Estimated by a model fitted to DFT

Crystal & Theory & Remark & Result \\
\hline
RbDyS₂(101̄4)/PbO(100) & ML-predicted r2SCAN+rVV10 & - & interface separation energy 0.41 J m⁻² \\
Pt(100)/YbSi₂(112̄1) & ML-predicted r2SCAN+rVV10 & - & interface separation energy 4.91 J m⁻² \\
ZrB₂(0001)/NbAu₂(112̄0) & ML-predicted r2SCAN+rVV10 & - & interface separation energy 4.56 J m⁻² \\
TiRu(100)/GdInO₃(101̄0) & ML-predicted r2SCAN+rVV10 & this method failed a lab check: work of separation & interface separation energy 3.47 J m⁻² \\
cubic NbN(100)/cubic La(111) & ML-predicted r2SCAN+rVV10 & - & interface separation energy 2.4 J m⁻² \\
YIr₂(111)/Pr₂O₂S(0001) & ML-predicted r2SCAN+rVV10 & this method failed a lab check: work of separation & interface separation energy 1.62 J m⁻² \\
hexagonal La(0001)/AuSn(0001) & ML-predicted r2SCAN+rVV10 & - & interface separation energy 3.2 J m⁻² \\
Pd(111)–Na₂O(111) interface & ML-predicted r2SCAN+rVV10 & this method failed a lab check: a work of adhesion's change between two substrates & work of interfacial separation per unit area 0.75 J m⁻² \\
Cu(111)/PtTe(0001) & ML-predicted r2SCAN+rVV10 & - & interface separation energy 1.51 J m⁻² \\
ZrSiSe(001)/Pt₂Si₃(0001) & ML-predicted r2SCAN+rVV10 & - & interface separation energy 0.86 J m⁻² \\
Im-3m Li(110) on I41/amd LuPO4(100) & ML-predicted r2SCAN+rVV10 & this method failed a lab check: work of separation & interface separation energy 1.01 J m⁻² \\
Im-3m W(110) on Pnma PbBr2(001) & ML-predicted r2SCAN+rVV10 & this method failed a lab check: work of separation & interface separation energy 1 J m⁻² \\